formula & space group & method & result \\
\hline
Ca3CoRhO6 & C2/c & ML-r2SCAN+U shifted to the HSE06 gap & birefringence at a wavelength of 589 nm 0.8 \\
Sr2Si5N8 & P21 & ML-r2SCAN shifted to the HSE06 gap & optical absorption coefficient for vertical transitions at a wavelength of 589 nm 0 per μm \\